Output of a DFT surrogate for known or invented materials (not first-principles results):

triclinic ordered In₀.₅Ga₀.₅O (P1̄, No. 2)
functional: ML-DFT-HSE06
estimated bandgap energy: 0.0 eV

orthorhombic SrCa₂O₃ (Pmn2₁, No. 31)
functional: ML-DFT-r2SCAN
εs: 15

triclinic YH₅C₆OCl₂ (P1̄, No. 2)
functional: ML-r²SCAN+rVV10
hole eff. mass: 4 m₀

Cu (I-43m), dilute Si solute
functional: ML-DFT-r2SCAN
heat of solution with respect to the pure elemental solute: -0.3 eV

AlGaSb₂(110) contacted by ScIr
functional: ML-DFT-r2SCAN
interfacial energy σ: 0.5 J/m²

Pd, isolated Cu solute atom
functional: ML-DFT-r2SCAN
heat of solution with respect to the pure elemental solute: -0.2 eV

tetragonal BaCa₂GaO₄F (I4/mcm, No. 140), Ba_Ca–Ca_Ba double antisite, charge: 0
functional: ML-DFT-r2SCAN
antisite pair formation energy (nearby sites): 1.7 eV

IrO₂(110)/WSSe monolayer (Se side down) junction
functional: ML-r²SCAN+rVV10
energy per unit area to separate the interface into unrelaxed slabs: 0.5 J/m²

TaBOx glass (Ta:B = 90:10)
functional: ML-r²SCAN+rVV10
remark: a learned potential made the glass
modulus of elasticity in tension: 88 GPa

solid solution of technetium in copper at a temperature of 650 K
functional: ML-DFT-r2SCAN
Gibbs energy of GB segregation: -0.3 eV

tetragonal Ag₂CuBiTe₄ (I4̄2m, No. 121), (101) surface
functional: ML-DFT-r2SCAN
surface formation energy: 0.2 J/m²

Zn₀.₂₅Cd₀.₇₅S₀.₈₁₂₅Se₀.₁₈₇₅/In₀.₃₇₅Al₀.₆₂₅As₀.₉₃₇₅Sb₀.₀₆₂₅ grown on GaAs(001)
functional: ML-HSE06 + spin-orbit coupling
remark: this method failed a lab check
conduction-band edge of In₀.₃₇₅Al₀.₆₂₅As₀.₉₃₇₅Sb₀.₀₆₂₅ above that of Zn₀.₂₅Cd₀.₇₅S₀.₈₁₂₅Se₀.₁₈₇₅: 0.7 eV

LiCu3ZnSi2S7 (Cc)
functional: ML-DFT-r2SCAN
formation energy per atom: -0.7 eV atom⁻¹

Hg0.375Zn0.625S0.125Te0.875/AlAs0.3125Sb0.6875 on InP(001)
functional: ML-HSE06 + spin-orbit coupling
remark: this method failed a lab check
valence-band edge of Hg₀.₃₇₅Zn₀.₆₂₅S₀.₁₂₅Te₀.₈₇₅ above that of AlAs₀.₃₁₂₅Sb₀.₆₈₇₅: 0.1 eV

monoclinic NbGeAs (C2/c, No. 15), (001) surface
functional: ML-RPBE
O adsorption energy (RPBE): 0.7 eV

BaMg5Sc4Mn3S15 (P1), at 300 K
functional: ML-DFT-r2SCAN
isotopically pure κph: 1.6 W m-1 K-1

rhombohedral YPdAl₄Ge₂ (R3̄m, No. 166)
functional: ML-DFT-r2SCAN
Drude plasma energy ħΩ_p: 3.7 eV

amorphous Sb35Sn12Se53
functional: ML-r²SCAN with HSE06's shift
remark: a learned potential made the glass; this method failed a lab check
estimated Tauc-plot optical bandgap: 0.9 eV

rhombohedral Ag₂₄Sn₃AsAu₁₁ (R3m, No. 160), (0001) surface
functional: ML-DFT-r2SCAN
workfunction: 4.6 eV

triclinic TaSbO₄ (P1̄, No. 2)
functional: ML-DFT-r2SCAN
remark: without LO-TO splitting
maximum zone-center phonon frequency (no LO-TO splitting): 908 1/cm

triclinic Ca₈P₅F (P1, No. 1)
functional: ML-DD-RSH-CAM with spin-orbit coupling
estimated bandgap energy: 2.2 eV

amorphous Al47Mo23B18Si12 oxynitride with 32% N
functional: ML-DFT-r2SCAN
remark: a learned potential made the glass
dielectric constant κ (static): 10

orthorhombic SrRhGa₂ (Cmcm, No. 63), (041) surface
functional: ML-DFT-r2SCAN
surface formation energy: 0.9 J/m²

orthorhombic Ba₆Mg₃NiPt₉ (Immm, No. 71), (110) surface
functional: ML-DFT-r2SCAN
surface formation energy: 0.7 J/m²

tetragonal TaAs(001) contact on trigonal CaMg₂Sb₂(0001)
functional: ML-r²SCAN+rVV10 with HSE06 band edges
remark: this method failed a lab check
electron injection barrier: 0.3 eV

CsKB8O12F2 (P321), (10-10) surface
functional: ML-r²SCAN+rVV10
surface formation energy: 0.7 J/m²

trigonal Tm₂Sn₂S₅ (P3̄m1, No. 164)
functional: ML-r²SCAN+rVV10
CBM effective mass: 0.5 m₀

monoclinic (NH₄)₂HAsO₄ (P2₁/c, No. 14)
functional: ML-r²SCAN+rVV10
hole eff. mass: 20 m₀

monoclinic PaGeO₄Cl (C2/m, No. 12), neutral chlorine vacancy defect, μ_Cl at the Cl-rich limit
functional: ML-DFT-r2SCAN
formation energy E_f: 3.2 eV

Ge–As–Se–S glass (11 at.% Ge, 16 at.% As, 66 at.% Se and 7 at.% S)
functional: ML-r²SCAN with HSE06's shift
remark: a learned potential made the glass; this method failed a lab check
estimated Tauc-plot optical bandgap: 1.7 eV

orthorhombic InHgRuF₉ (Cmcm, No. 63)
functional: ML-DFT-r2SCAN
incompressibility: 40 GPa

orthorhombic Co₂NiAs (Pnma, No. 62), (121) surface
functional: ML-DFT-r2SCAN
workfunction: 4.7 eV